Estimated by a model fitted to DFT

Calculations on a Sr₂Ru₃O₁₀(101̄)/SrNbO₃(010) junction with ML-predicted r2SCAN+rVV10 yield a work of separation of 3.7 J/m².
With ML-predicted r2SCAN+rVV10, we obtain for a TiSi₂(001) [Cmcm]/BaNb₇O₉(001) junction a work of separation of 1.3 J/m².
With ML-predicted r2SCAN+rVV10, we obtain for Na(110) on Bi2O3(−101) (bismite structure) (remark: this method failed a lab check: a work of adhesion's change between two substrates) a work of separation of 0.8 J/m².
Calculations on a CaTe(100)/AgScO₂(011̄2) junction with ML-predicted r2SCAN+rVV10 yield a work of separation of 0.7 J/m².
Calculations on an AuSn₄(001)/Cr₂AlC(0001) junction with ML-predicted r2SCAN+rVV10 yield a work of separation of 2.9 J/m².
With ML-predicted r2SCAN+rVV10, we obtain for RuAl(110)/MgO(110) (remark: this method failed a lab check: a work of adhesion's change between two substrates) a work of separation of 2.2 J/m².
Calculations on a TiAl₃(112)/Sr₂NI(101̄4) junction with ML-predicted r2SCAN+rVV10 (remark: this method failed a lab check: work of separation) yield a work of separation of 0.9 J/m².
With ML-predicted r2SCAN+rVV10, we obtain for Fe(110)/KCl(110) (remark: this method failed a lab check: a work of adhesion's change between two substrates) a work of separation of 0.6 J/m².
Calculations on an InN(112̄0)/cubic GaN(111)A junction with ML-predicted r2SCAN+rVV10 yield a work of separation of 2.5 J/m².
Calculations on a NbO(100)/RuP₂(101) junction with ML-predicted r2SCAN+rVV10 (remark: this method failed a lab check: work of separation) yield a work of separation of 3.8 J/m².
With ML-predicted r2SCAN+rVV10, we obtain for a ZrSiS(001)/PdCoO₂(0001) junction a work of separation of 2.9 J/m².
Calculations on a Pr(0001)/CoSi(111) junction with ML-predicted r2SCAN+rVV10 yield a work of separation of 3.8 J/m².